Within ML-r²SCAN, Y<sub>4</sub>PtAu<sub>3</sub> intermetallic (Pmm2) is found to have a hyperbolic window width of 0.000 eV.
Sn<sub>3</sub>Ag<sub>3</sub>SbPSe<sub>6</sub> (Fddd) was studied in ML-r²SCAN+rVV10, where its hyperbolic window width equals 0.000 eV.
Within ML-r²SCAN, Nb6Si2MoC6 (Pnna) is found to have a hyperbolic window width of 0.000 eV.
Within ML-r²SCAN, Y2Mn4GePd3 (P-4m2) is found to have a hyperbolic window width of 0.000 eV.
Within ML-r²SCAN, Zr<sub>6</sub>FeSn<sub>2</sub> intermetallic (P-62m) is found to have a hyperbolic window width of 0.000 eV.
YbMg2As6 (Cmmm) was studied in ML-r²SCAN+rVV10, where its hyperbolic window width equals 0.055 eV.
NaAg<sub>2</sub>Tl intermetallic (Pmma) was studied in ML-r²SCAN, where its hyperbolic window width equals 0.000 eV.
ScHfTi (Cmcm) was studied in ML-r²SCAN, where its hyperbolic window width equals 0.000 eV.